compound & space group & system & theory & remark & result \\
\hline
Ag2MgGeSe4 & I-4, #82 & substitutional boron impurity at the germanium site (B_{Ge}) & an ML model of the study of a defect (r2SCAN+rVV10, against HSE06's band edges) & further charges may be stable & ΔHf of the defect at EF = E_VBM + Eg/2 in its most favorable growth limit 0.76 eV \\
Fm-3m CaO(100) on P3121 Se(10-10) & - & - & ML-r2SCAN+rVV10 & this method failed a lab check & interface separation energy 0.41 J/m2 \\
Pt (111)/TbHg (110) & - & - & ML-r2SCAN+rVV10 & this method failed a lab check & interface separation energy 4.20 J/m2 \\
Mg2SnN2Te & I-4m2, #119 & (116) face & ML-r2SCAN+rVV10 & - & E_vac − E_VBM 5.11 eV \\
Ag4P2S7 & C2/c, #15 & substitutional bromine impurity at the sulfur site (Br_{S}), in the growth regime where the defect forms most readily & ML-r2SCAN with HSE06 band edges & further charges may be stable & formation energy ΔEf with the Fermi level at the center of the bandgap 1.45 eV \\
interface of LaY0.25Al0.75O3 with Bi0.5Y0.5ScO3, strained to La0.5Bi0.5Ga0.75Sc0.25O3 (001) & - & - & an ML model of a dielectric-dependent hybrid + SOC & this method failed a lab check & conduction band step from the first layer to the second layer -1.14 eV \\
interface of Ga0.8125Al0.1875As with In0.5Al0.4375Ga0.0625As, strained to In0.25Al0.75P (001) & - & - & ML-HSE06 + SOC & this method failed a lab check & conduction band step from the first layer to the second layer -0.21 eV \\
Bi2Au & P-3m1 & Bi and Au on each other's sites, charge: 0 & ML-r2SCAN+rVV10 & - & swap energy ΔE_swap for two nearby atoms 0.70 eV \\